Output of a DFT surrogate (not calculations)

FeCo5In4 (P4/mmm); ML-r²SCAN; plasma frequency 3.90 eV
Zr2PtZn (Amm2); ML-r²SCAN; plasma frequency 3.63 eV
LaPd2Se2C (I4/mmm); ML-r²SCAN; plasma frequency 3.39 eV
HfTi3MoN2 (Imma); ML-r²SCAN+rVV10; plasma frequency 3.48 eV
La2IrAg2 (C2/m); ML-r²SCAN; plasma frequency 2.79 eV
LaTb2CrCo2 (P63mc); ML-r²SCAN; plasma frequency 1.96 eV
MnCoGe2 (C2/m); ML-r²SCAN; plasma frequency 3.00 eV
PdCu2Au (I4/mmm); ML-r²SCAN; plasma frequency 6.86 eV
PtAuZn6 (C2/m); ML-r²SCAN; plasma frequency 7.01 eV
Ta2Te5PdPtSe5 (Pm); ML-r²SCAN+rVV10; plasma frequency 1.31 eV
Zr4Bi4IrPt (Cmmm); ML-r²SCAN; plasma frequency 2.94 eV
Ti2CTe (P63/mmc); ML-r²SCAN; plasma frequency 3.20 eV
V9InTePtO9 (P-31c); ML-r²SCAN; plasma frequency 1.91 eV
Sc4Al3Se (Pm-3m); ML-r²SCAN; plasma energy in r2SCAN 3.32 eV
Lu6SnGe24As2Pt3 (P-6m2); ML-r²SCAN; plasma frequency 3.06 eV
Mg5Si7 (Cm); ML-r²SCAN; plasma frequency 3.31 eV